Values estimated by a neural network for possibly hypothetical materials (not calculations).

crystal; space group; system; method; remark; result
NbO₅As; Cc, No. 9; (010) surface plane; ML-r2SCAN; -; valence band maximum below the vacuum level 8.38 eV
GaBO₃ (gallium borate); C2/m, No. 12; B monovacancy (V(B)), growth conditions giving the lowest defect formation energy; ML-r²SCAN with HSE06 band edges; further charges may be stable; defect formation energy E^f for a mid-gap Fermi level 4.10 eV
In₂O₃-GeO₂-SnO₂-WO₃ glass (molar ratio 43.9:31.7:12.9:11.5); -; -; ML-r²SCAN+rVV10; a learned potential made the glass; density ρ 6.36 g cm⁻³
interface between a-Tm₀.₉Al₀.₁O₁.₅ and InGaAs₂; -; -; ML-r²SCAN with hybrid band edges; "a learned potential made the glass; this method failed a lab check; 4f levels left out"; conduction band step from InGaAs₂ to Tm₀.₉Al₀.₁O₁.₅ 2.71 eV